Source of all values: a machine-learned model estimating the named method's output, not calculations or measurements. Some random noise has been added.

Checked the estimated r2SCAN interfacial segregation energy (energy at the preferred interface site, taking the semiconductor interior as zero) for Bi occupying one Ge site at the junction of Pt2Ge and Ge(111) (remark: an idealized interface) and got -1.3 eV.
Estimated r2SCAN+rVV10 predicts the impurity-modified work of separation for Li(110)/Nb-ended NbB2(0001) (aluminium diboride structure) with 3.6 O atoms per square nanometre between film and substrate (remark: this method has passed no lab check, and failed one on pairs that react) to be 2.5 J/m².
System: the first-neighbour pair formed by a single Na interstitial and the C_Al substitutional defect in wurtzite AlN; functional: estimated HSE06; binding energy (cost of moving the two defects far apart, all species neutral): about 2.1 eV.
This section concerns Ru occupying one Ge site directly beside the Na-on-Ge substitution in germanium, whose pair stabilization energy (energy saved by combining two neutral defects into a neutral complex) in estimated HSE06 is 1.9 eV.
For reference, the estimated r2SCAN interface segregation energy (referenced to the dopant inside the semiconductor, negative if the best interface site attracts it) for the Nb_i defect located at the Ge(110)/Zr5Si3 boundary (remark: an idealized interface) is about -3.6 eV.
The table lists the estimated HSE06 neutral-pair binding energy (positive when the pair is more stable than its separate neutral parts) for the Pd_Sr substitutional defect directly beside the O monovacancy in SrTiO3 (I4/mcm) as 2.1 eV.
For the binding energy (separated minus paired, all defects neutral) of a complex of Ta substituting for In and the In monovacancy at nearest-neighbour separation in In2O3, estimated HSE06 yields 3.6 eV.
[estimated r2SCAN] The segregation energy for one B atom in an interstitial position placed at the Cu-on-Si(111) interface (remark: an idealized interface) is about -2.7 eV.
The short answer is that the estimated r2SCAN interfacial segregation energy for substitutional Zn at the interface between ZrMo2 (relaxed from COD 1522745) and Si(001) (remark: an idealized interface) is about -2.15 eV.
For BaSi6 on Si(001) with the Zn_i defect at the interface (remark: an idealized interface), estimated r2SCAN gives the segregation energy per atom (most stable interface position minus a position inside the semiconductor) as -1.8 eV.
The estimated r2SCAN result for the segregation energy (energy change on moving the dopant from inside the semiconductor to its most stable interface site) of interstitial S where Zn meets Si(001) (remark: an idealized interface) is -2.7 eV.
